These calculated values have been blurred a little, so none is exact

According to approximate HSE06 hybrid DFT, interstitial Cu in alpha-Al2O3 (R-3c) has a transition level ε(2+/+) measured from the VBM of 3.57 eV.
According to approximate HSE06 hybrid DFT, C on O's site next to Si on Hf's site in monoclinic HfO2 (P21/c) has a transition level ε(4+/3+) measured from the VBM of 2.43 eV.